Estimates, from a fitted model

compound | ML-estimated formation enthalpy [eV per atom]
Hg₃Pt | -0.09
BClO | -1.89
YbNO | -2.26
Dy3GeTe2 | -1.43
NdFeO₂.₄₈₅S₀.₅ | -2.57
LaMn₂ | -0.03
Na2CdO2 | -1.45
EuTe₅ | -0.64
TbNbS₄ | -1.57
Ho4Al23Co6 | -0.48
Tb₂OS₂ | -2.97
Zn₃Sb₂W₄O₁₈ | -1.98
CsAuBr₄ | -0.88
LaNO4 | -1.84
Li₅NbO₅ | -2.51
Li₂GeTe₃ | -0.60